Calculated results with some random noise added

m-ZrO2, La-on-Zr substitution paired with a La-on-Zr substitution / approximate hybrid DFT (HSE06) (remark: the host may rearrange around La_Zr–La_Zr(+2); the host may rearrange around La_Zr(+1)) / Eb (La_Zr⁺ + La_Zr⁺ → (La_Zr–La_Zr)²⁺, positive if bound): 0.9 eV
GaN, N self-interstitial paired with a Sc-on-Ga substitution / approximate hybrid DFT (HSE06) / Eb (neutral pair from neutral constituents, positive if bound): 1.29 eV
monoclinic HfO2 [P21/c], Nb on Hf's site next to a vacancy of O / approximate hybrid DFT (HSE06) / Eb (Nb_Hf⁰ + V_O⁺ → (Nb_Hf–V_O)⁺, positive if bound): 0.37 eV
diamond cubic Si [Fd-3m], Te on Si's site next to Zn on Si's site / approximate hybrid DFT (HSE06) / Eb (Te_Si²⁺ + Zn_Si⁻ → (Te_Si–Zn_Si)⁺, positive if bound): 1.73 eV
4H-SiC, vanadium-on-Si substitution paired with a P-on-C substitution / approximate hybrid DFT (HSE06) / Eb (P_C⁺ + vanadium_Si⁺ → (P_C–vanadium_Si)²⁺, positive if bound): 0.36 eV
hexagonal BN, N monovacancy paired with a B monovacancy / approximate hybrid DFT (HSE06) (remark: v_B can rearrange into a lower defect) / Eb (neutral pair from neutral constituents, positive if bound): 6.35 eV
β-Ga2O3 [No. 12], H interstitial paired with a Sn-on-Ga substitution / approximate hybrid DFT (HSE06) / Eb (Sn_Ga⁺ + H_i⁺ → (Sn_Ga–H_i)²⁺, positive if bound): -0.62 eV
Ge, F interstitial paired with P at a substitutional site / approximate hybrid DFT (HSE06) / Eb (Fermi level in the middle of the gap, positive if bound): 0.47 eV
α-quartz GeO2 [No. 152], Al-on-Ge substitution paired with an Al-on-Ge substitution / approximate hybrid DFT (HSE06) / Eb (Al_Ge⁻ + Al_Ge⁻ → (Al_Ge–Al_Ge)²⁻, positive if bound): -1.04 eV
wurtzite AlN [P63mc], C on N's site next to Ge on Al's site / approximate hybrid DFT (HSE06) / Eb (C_N⁻ + Ge_Al⁺ → (C_N–Ge_Al)⁰, positive if bound): 1.51 eV
α-quartz SiO2 [No. 154], Na interstitial paired with a B-on-Si substitution / approximate hybrid DFT (HSE06) / Eb (B_Si⁻ + Na_i⁺ → (B_Si–Na_i)⁰, positive if bound): 1.35 eV